Neural-network predictions for real and hypothetical materials (not calculations)

compound & space group & system & theory & remark & result \\
\hline
AuIn$_2$Ga$_2$ intermetallic & P4/mbm & neutral missing In atom, In-rich & ML-r2SCAN meta-GGA & - & energy of formation 0.23 eV \\
BaYPd2Pt4 & Amm2 & - & ML-r2SCAN meta-GGA & - & incompressibility 127 GPa \\
dysprosium ruthenium telluride (Dy$_5$Ru$_2$Te$_2$) & Cmcm & (010) facet & ML-r2SCAN meta-GGA & - & surface energy σ 0.44 J/m² \\
GeSbSe glass (atomic ratio Ge:Sb:Se = 42:13:45) & - & - & ML-r2SCAN with HSE06's shift & a learned potential made the glass; this method failed a lab check & estimated Tauc bandgap E$_g$ 0.79 eV \\
bcc ruthenium & - & Zr as a dilute alloying solute & ML-r2SCAN meta-GGA & - & solution energy relative to the elemental solute -0.91 eV \\
SrGaSnIr$_3$ intermetallic & Cmm2 & - & ML-r2SCAN meta-GGA & - & plasma frequency 3.62 eV \\
Al$_x$Ga$_{1-x}$As (x = 0.5625)/Cd$_x$Mg$_{1-x}$S (x = 0.125) heterojunction (substrate: In$_{0.5}$Al$_{0.5}$As(001)) & - & - & ML-HSE06+SOC & this method failed a lab check & valence band step from Cd$_{0.125}$Mg$_{0.875}$S to Al$_{0.5625}$Ga$_{0.4375}$As 2.09 eV \\
film of rock-salt InTe(111) on orthorhombic Sr$_2$PdO$_3$(001) & - & - & ML-r2SCAN+rVV10 with HSE06 band edges & this method failed a lab check & barrier height Φ$_{Bn}$ 0.62 eV \\
AgRhIr$_2$In$_4$ intermetallic & R$\bar{3}$m & - & ML-r2SCAN meta-GGA & - & plasma frequency 5.04 eV \\
Hf$_7$Ti$_{40}$In$_{32}$Ni intermetallic & C2/m & - & ML-r2SCAN meta-GGA & - & plasma frequency 1.39 eV \\
vanadium manganese carbide (V$_3$Mn$_3$C$_4$) & C2/m & - & ML-r2SCAN meta-GGA & - & rigidity modulus 123 GPa \\
Ti2Rh4InSn & P4/mmm & - & ML-r2SCAN meta-GGA & - & incompressibility 195 GPa \\
Sr$_6$PdMn intermetallic & R$\bar{3}$ & - & ML-r2SCAN meta-GGA & - & rigidity modulus 9.2 GPa \\
KTaO3/AgNbO3 on PbHf0.25Ti0.75O3(001) & - & - & an ML model of a dielectric-dependent hybrid+SOC & this method failed a lab check & valence band step from AgNbO$_3$ to KTaO$_3$ -0.91 eV \\
SbTe glass (atomic ratio Sb:Te = 8:92) & - & - & ML-r2SCAN with HSE06's shift & a learned potential made the glass; this method failed a lab check & estimated Tauc bandgap E$_g$ 0.45 eV \\
yttrium copper iridium germanide (Y$_2$CuIr$_3$Ge$_4$) & P$\bar{4}$m2 & - & ML-r2SCAN meta-GGA & - & plasma frequency 4.28 eV \\